Machine-learning estimates, not calculations

When a Ca–C defect pair (Ca_Si–C_Si) in diamond cubic silicon is calculated with surrogate HSE06, the binding energy (positive if they attract) (Fermi level at the valence band's top) is 1.13 eV.
When a F–Ca defect pair (F_O–Ca_Al) in alpha-alumina (R-3c) is calculated with ML-HSE06, the binding energy (positive if they attract) (Fermi level at the conduction band's bottom) is 0.55 eV.
When Se on O's site next to Si on Hf's site in monoclinic HfO2 (P21/c) is calculated with estimated HSE06, the binding energy (positive if they attract) (Se_O(0) + Si_Hf(0) → Se_O–Si_Hf(0)) is 1.87 eV.
When a S–B defect pair (S_Si–B_Si) in 4H-silicon carbide is calculated with estimated HSE06, the binding energy (positive if they attract) (B_Si(-1) + S_Si(0) → B_Si–S_Si(-1)) is 0.33 eV.
We ran ML-predicted HSE06 on a Fe–K defect pair (Fe_i–K_Ga) in monoclinic gallium oxide and found that its binding energy (positive if they attract) (between neutral defects) is 5.07 eV.